| compound | space group | system | theory | remark | result |
|---|---|---|---|---|---|
| aluminum molybdate | No. 60 | H_i defect | ML-r2SCAN with HSE06 band edges | further charges may be stable | E(0/-1) - E_VBM 5.05 eV |
| strontium pyrotantalate | No. 74 | - | ML-DD-r2SCANH with spin-orbit coupling | - | predicted E_gap 5.54 eV |
| glassy In-Zn-Sn-O (cation ratio In:Zn:Sn = 55:37:8) | - | - | ML-r2SCAN+rVV10 | a learned potential made the glass | density 6.50 g/cm³ |
| Ba3MgSe4 | Pmn21 | (010) surface | an ML model of the study of adsorption in HSE06 (starting from r2SCAN+rVV10's structures) | - | HSE06-calculated oxygen adsorption energy ΔE_O 1.49 eV |
| SrMg2As2 | No. 164 | - | ML-DFT-HSE06 | - | high-frequency dielectric constant 7.46 |
| tristrontium aluminate | No. 166 | (01-15) surface plane | ML-r2SCAN+rVV10 | - | IP 4.07 eV |
| zinc hexafluorogermanate | No. 148 | (01-12) surface plane, from the bulk band edges | ML-DFT-HSE06 | - | IP 11.92 eV |
| amorphous Ga66Sc27Ti7 oxide | - | - | ML-DFT-r2SCAN | a learned potential made the glass | ΔE_f -2.66 eV per atom |
| Ca2Pd3PtGa4 | P-4m2 | (111) surface | ML-RPBE | - | E_ad of Cl using RPBE -1.57 eV |
| CsBO7 | No. 8 | - | ML-DFT-r2SCAN | - | high-frequency dielectric constant 2.44 |
| HfSiO4 with a Sn3Ti overlayer | - | - | ML-DFT-r2SCAN | a learned potential made the glass; this method failed a lab check | effective work function 4.34 eV |
| AgZn4S4Br | No. 198 | - | ML-r2SCAN+rVV10 | - | modulus of rigidity 22.7 GPa |
| La3Cu2Zn | No. 123 | - | ML-DFT-r2SCAN | - | heat of formation -0.18 eV per atom |
| Hg0.3125Zn0.1875Mg0.5S0.4375Se0.3125Te0.25/Al0.625Ga0.375As0.3125Sb0.6875 on In0.625Ga0.375P(001) | - | - | ML-HSE06 with spin–orbit coupling | this method failed a lab check | valence-band edge of the first layer above that of the second layer -1.20 eV |
| bilayer of CuTeSb3(H2Sb) | - | - | ML-r2SCAN+rVV10 | this method failed a lab check | work of separation W_sep 0.344 J m-2 |
| Ga2AsSb(001) with a VIr3 overlayer | - | - | ML-DFT-r2SCAN | - | interface energy E_int 1.03 J m-2 |
| CaAlPt2 | P4/m | - | ML-DFT-r2SCAN | - | heat of formation -1.04 eV per atom |
| MnSnF4 | No. 15 | - | ML-r2SCAN+U | - | modulus of rigidity 21.2 GPa |
| Ba7C4O13(O2)2 | C2/c | - | ML-r2SCAN+rVV10 | - | predicted E_gap 2.83 eV |
| junction between β-Ga1.25Al0.75O3 and β-Ga0.75Al1.25O3, strained to β-Ga2O3 (001) | - | - | an ML model of a dielectric-dependent hybrid with spin–orbit coupling | this method failed a lab check | conduction-band edge of the second layer above that of the first layer 0.46 eV |
| Im-3m Fe(100) on R-3m RbLaSe2(0001) | - | - | ML-r2SCAN+rVV10 with HSE06 band edges | this method failed a lab check | n-type Schottky barrier 2.58 eV |
| Ho2GeO5 | No. 14 | - | ML-DFT-r2SCAN | without LO-TO splitting | top zone-centre optical mode 854 cm^-1 |
| Ta2CrNi | No. 186 | - | ML-DFT-r2SCAN | - | heat of formation -0.01 eV per atom |
| RhPt6Al | No. 123 | - | ML-DFT-r2SCAN | - | ω_p 4.81 eV |